Properties predicted by machine learning (not first-principles results):

ML-r²SCAN run on Y2Cu3Rh5 (Ibam) finished: ε″ (interband, 0.75 eV) = 65
ML-r²SCAN run on Sr2GaIn (P4/mmm) finished: ε″ (interband, 0.75 eV) = 21
ML-r²SCAN run on Sr4MnAg3 (Pmm2) finished: ε″ (interband, 0.75 eV) = 38
ML-r²SCAN run on Nb3Co4Ga (P4/mmm) finished: ε″ (interband, 0.75 eV) = 31
ML-r²SCAN run on Zr6Ti4AlIr6Pd5Pt2 (P-43m) finished: ε″ (interband, 0.75 eV) = 57
ML-r²SCAN run on Zr4Ti3MnCrRh3 (Cmcm) finished: ε″ (interband, 0.75 eV) = 56
ML-r²SCAN run on Zr2Ta2AlIrC2 (P-6m2) finished: ε″ (interband, 0.75 eV) = 43
ML-r²SCAN run on Sc8N5 (C2/m) finished: ε″ (interband, 0.75 eV) = 21
ML-r²SCAN run on La2Ru3SrAs4 (P-4m2) finished: ε″ (interband, 0.75 eV) = 27
ML-r²SCAN run on BaAu4Al (C2/m) finished: ε″ (interband, 0.75 eV) = 50
ML-r²SCAN run on Ca3Fe3Ge2 (Cmcm) finished: ε″ (interband, 0.75 eV) = 27
ML-r²SCAN run on ZrTiMoIr (F-43m) finished: ε″ (interband, 0.75 eV) = 38